Estimates, from a fitted model

For each compound: ML-estimated Debye temperature θ_D [K]; ML-estimated rigidity modulus [gigapascals]
tetragonal Zr2Rh0.3Pd0.7 (I4/mcm, no. 140): 202 24.3
ZnSn: 204 18.5
Sm0.85Ce0.15: 153 18.3
TiCu2O4: 451 52
Cu0.04Ag0.96GaTe2: 183 17.8
LuCr6Sn6: 332 53
HfNiNb: 266 56
CaCu2As1.66Sb0.34: 240 27.1
NaCu12TeN4: 275 33.0
PtFeVSi: 296 61
rhombohedral CoGeTe3 (R-3, no. 148): 194 18.2
DyCr2Si10: 615 105
Ru1.97Mn0.03Si3: 564 119
In0.708Pd0.808Au0.4598B0.0242: 196 32.6
Lu10Ni9Ge27: 282 54
LaPt2P2: 275 60
Sr2CoTe0.2W0.8O6: 397 60
CaPd2Ge1.95Si0.05: 258 30.7
CaPd4Sb12: 210 28.0
Na2CaCd4Sb2As2: 210 20.9
Rb2Sm3Cr3Pd3O13: 386 63
CePPd3: 224 39.8
Er2Au2In: 199 35.5
AlSTaV: 380 84
YTlTe2: 166 19.7
MnNiP: 413 77
N2CoY: 482 81
LaAl3Ir: 303 52
Rh0.6N0.4: 387 83
DyP2Rh2: 353 78
YAgAs2: 280 40.8
TaAlPd2: 207 41.8